Machine-learning estimates, not calculations

crystal & symmetry & case & functional & remark & result \\
\hline
monoclinic Ga2O3 & - & Ge at the Ga position neighboring the vanadium interstitial & ML-HSE06 & - & pair binding energy for Ge_Ga^+1 + vanadium_i^+2 -> (Ge_Ga-vanadium_i)^+3 (> 0 is attractive) -0.79 eV \\
diamond cubic Si & Fd-3m & Pd on Si's site next to interstitial F & ML-HSE06 & shallow levels aren't counted & (+1/0) donor level above the valence band 0.62 eV \\
zinc-blende SiGe & F-43m & In on Si's site next to Mg on Si's site, an ordered alloy & surrogate HSE06 & shallow levels aren't counted & (-1/-2) double acceptor level above the valence band 0.43 eV \\
hexagonal La2O3 & P-3m1 & C at the La position neighboring F at the O position (CLa–FO) & surrogate HSE06 & - & pair binding energy for C_La^+1 + F_O^+1 -> (C_La-F_O)^+2 (> 0 is attractive) 0.45 eV \\
2H-WSe2 & P63/mmc & Al on W's site next to Ga on Se's site & ML-predicted HSE06 & - & pair binding energy for Al_W^0 + Ga_Se^0 -> (Al_W-Ga_Se)^0 (> 0 is attractive) 1.14 eV \\
θ-Al2O3 & C2/m & Hf at the Al position neighboring Zn at the Al position (HfAl–ZnAl) & estimated HSE06 & shallow levels aren't counted & (+1/0) donor level below the conduction band 6.12 eV \\
CdTe & F-43m & Co migration by the interstitial mechanism, zinc-blende, charge +1 & estimated r²SCAN & - & migration barrier 0.54 eV \\
cubic indium oxide In2O3 & Ia-3 & Sn interstitial migration, bixbyite, neutral & ML-HSE06 & - & migration barrier 1.21 eV \\
4H-SiC & - & F at the C position neighboring Ge at the C position (FC–GeC) & ML-HSE06 & - & pair binding energy for F_C^0 + Ge_C^0 -> (F_C-Ge_C)^0 (> 0 is attractive) 1.12 eV \\
2H-MoS2 & P63/mmc & Sr on Mo's site next to a vacancy of Mo & ML-estimated HSE06 & shallow levels aren't counted & (-2/-3) triple acceptor level above the valence band 1.41 eV \\
polar orthorhombic HfO2 & Pca2_1 & La at the Hf position neighboring Re at the Hf position (LaHf–ReHf) & ML-HSE06 & shallow levels aren't counted & (-1/-2) double acceptor level above the valence band 4.73 eV \\
cubic diamond (C) & - & C interstitial neighboring the vanadium interstitial & ML-estimated HSE06 & - & pair binding energy for Fermi energy at the valence band edge (> 0 is attractive) 2.19 eV \\